Calculated results with some random noise added

Compound  Symmetry  Case  Method  Remark  Charge-neutral pair binding energy [eV]
monoclinic HfO2  P21/c  Ti_Hf-F_i complex  approximate HSE06  the host may rearrange around Ti_Hf–F_i(0); Ti_Hf–F_i can rearrange into a lower defect; the host may rearrange around F_i(0); F_i can rearrange into a lower defect  0.34